Hf2P2Zr (R-3m) | ML-r2SCAN meta-GGA | resistivity at 300 K: 28.0 μΩ cm
Hf2NPSe (P-3m1) | ML-r2SCAN meta-GGA | resistivity at 300 K: 48 μΩ cm
Mn4AsP3 (I-42d) | ML-DFT (PBEsol) | resistivity at 300 K: 84 μΩ cm
La2Cu2Si (Immm) | ML-DFT (PBEsol) | resistivity at 300 K: 84 μΩ cm